Machine-learning estimates:

calcium tellurate [Imma, orthorhombic]; ML-DD-r2SCANH with spin-orbit coupling; lowest direct band-to-band transition energy minus band gap in DD-r2SCANH: 0.073 eV
Y4CON2 [Amm2]; ML-r²SCAN; incompressibility K: 146 GPa
Au₃Ba₇ [P6₃mc, hexagonal]; ML-r²SCAN; transverse sound velocity: 1.023 km s⁻¹
AuLa₂Sb₃ [P4̄m2, tetragonal]; ML-r²SCAN; reflectance at a wavelength of 550 nm: 42.1 %
AsBrO₄Sr₂ [P2₁/c, monoclinic]; ML-r²SCAN; average LO phonon energy: 34.7 meV
Cr₂NiO₆Te [C2/m, monoclinic]; ML-HSE; index of refraction: 2.17
Ba2Au4Sn3Te [P-4m2]; ML-r²SCAN; reflectance at a wavelength of 450 nm: 47.6 %
Cr₂MnN₃ [R3̄, rhombohedral]; ML-r²SCAN; largest principal plasma frequency: 2.17 eV
CoRb₂Te₂ [Ibam, orthorhombic]; ML-r2SCAN+rVV10; C33: 39 GPa
GdRhSnO6 [P-31c], (0001) surface; ML-r²SCAN; average surface stress (fxx + fyy)/2 (positive in tension): -1.15 N/m
BaCo₄Pd₄ [P4₂/nmc, tetragonal]; ML-r²SCAN; slope of ln(magnetic moment) vs. ln(volume): 0.33
Cr₆Ge₆Nb [P6/mmm, hexagonal]; ML-r²SCAN; longitudinal wave velocity: 6.12 km s⁻¹
AlCr₂KO₈ (101̄) surface [C2/m, monoclinic]; ML-r²SCAN; filled surface-state position with respect to the VB maximum: 0.336 eV
Cu₅Ga₂Sr₅ [C2/m, monoclinic]; ML-r²SCAN; imaginary dielectric function ε2 (interband only) at 5 eV: 3.39
Re2MnSi [P4mm]; ML-r²SCAN; reflectance at a wavelength of 450 nm: 54.5 %
Ba₃BiBr₃O₃ [Pnma, orthorhombic]; ML-r2SCAN+rVV10 shifted to the HSE06 gap; direct absorption onset at α = 10 μm⁻¹: 5.22 eV
Br₁₆Fe₄K₃Rb [P1, triclinic]; ML-r2SCAN+U+rVV10; valence-band separation Ev1 − Ev2 within the VBM spin channel: 0.010 eV
Lu₄Mg₃O₉ [R3, rhombohedral], for T = 300 K; ML-r²SCAN; thermal diffusivity α (lattice only): 2.32 mm²/s
C₁₁Nb₈ [Imm2, orthorhombic]; ML-r²SCAN; C66: 173.1 GPa
Sc8Ta3Al2In3Ni2 [P1]; ML-r²SCAN; slope of ln(magnetic moment) vs. ln(volume): 2.40
Al₇Co₂Ga₃Zr₂ [Pmm2, orthorhombic]; ML-r²SCAN; Young's modulus: 202 GPa
AuCuIr [P3m1, trigonal]; ML-r²SCAN; energy gain of the FM state over the most stable alternative spin configuration: -4 meV per magnetic atom
C₉H₁₃Cl₂N₃O₄PtS [P1̄, triclinic]; ML-r2SCAN+rVV10; hole density-of-states effective mass: 10.1 m₀
AcCRu₂Sb [Cmcm, orthorhombic]; ML-r²SCAN; transverse sound velocity: 2.43 km s⁻¹